Surrogate-model predictions

Crystal & Method & Remark & W$_{sep}$ [J m-2] \\
\hline
rhombohedral LiRhO$_2$(10$\bar{1}$4) covered by tetragonal CsN$_3$(112) & ML-r2SCAN+rVV10 & - & 1.2 \\
trigonal SrZn$_2$P$_2$(0001) covered by fluorite ThO$_2$(111) & ML-r2SCAN+rVV10 & - & 1.6 \\
Fm-3m Rb2O(111) on R-3m LiCoO2(0001) & ML-r2SCAN+rVV10 & - & 1.5 \\
monoclinic Ni$_3$Sn$_4$(100) covered by perovskite Ti$_3$AlC(111) & ML-r2SCAN+rVV10 & - & 3.3 \\
Ir(111)/LaInO$_3$(001) & ML-r2SCAN+rVV10 & this method failed a lab check: a work of adhesion's change between two substrates & 1.9 \\
β-TeO$_3$(01$\bar{1}$2) covered by tetragonal Pd$_4$S(001) & ML-r2SCAN+rVV10 & this method failed a lab check: work of separation & 2.7 \\
P63/mmc La(0001) on Pm-3m LaB6(111) & ML-r2SCAN+rVV10 & - & 2.1 \\
cubic SrCl$_2$(111) covered by rhombohedral Ni$_3$Se$_2$(10$\bar{1}$1) & ML-r2SCAN+rVV10 & this method failed a lab check: work of separation & 0.4 \\
Ru(0001)/BeO(10$\bar{1}$0) & ML-r2SCAN+rVV10 & this method failed a lab check: a work of adhesion's change between two substrates & 0.9 \\
P21/m ZrSe3(001) on F-43m BN(110) & ML-r2SCAN+rVV10 & - & 0.3 \\
α-Pt$_2$Si(100) covered by hexagonal Hf$_5$Ge$_3$(10$\bar{1}$1) & ML-r2SCAN+rVV10 & - & 3.7 \\
orthorhombic LaScO$_3$(100) covered by cubic ZrOS(110) & ML-r2SCAN+rVV10 & - & 1.7 \\
monoclinic LaNbO$_4$(010) covered by tetragonal Nb$_5$Ge$_3$(110) & ML-r2SCAN+rVV10 & this method failed a lab check: work of separation & 1.4 \\
tetragonal TiAl$_3$(112) covered by hexagonal AuSn(0001) & ML-r2SCAN+rVV10 & - & 2.5 \\
tetragonal AgAlSe$_2$(103) covered by fcc Ag(100) & ML-r2SCAN+rVV10 & this method failed a lab check: work of separation & 1 \\
F-43m GaP(111)B on R-3m RbErS2(0001) & ML-r2SCAN+rVV10 & - & 0.6 \\